Estimates for ideal, clean interfaces

1. Pnma Pt2Ge3(001)/Im-3m Ta(100): surrogate r²SCAN+rVV10 separation work 4.07 J/m²
2. I-42d AgAlSe2(101)/Pca21 PtGeSe(010): surrogate r²SCAN+rVV10 separation work 0.63 J/m²
3. I-42d MgSiAs2(001) on Pnma MoO3(100): surrogate r²SCAN+rVV10 separation work 0.81 J/m²
4. Pmn21 Cu3PSe4(010)/R-3m CaUO4(01-12): surrogate r²SCAN+rVV10 separation work 0.71 J/m²
5. F-43m VFeSb(110)/P21/c Pb2O3(10-1): surrogate r²SCAN+rVV10 separation work 3.58 J/m²
6. Pnma Co2Si(001)/P3221 SiO2(10-10): surrogate r²SCAN+rVV10 (remark: this method failed a lab check: work of separation) separation work 2.25 J/m²
7. I-42m Ag2ZnSnS4(001) on Cmce Bi2TeO6(010): surrogate r²SCAN+rVV10 separation work 0.65 J/m²
8. Fd-3m ZrMo2(110)/R-3 MnTiO3(10-14): surrogate r²SCAN+rVV10 (remark: this method failed a lab check: work of separation) separation work 2.94 J/m²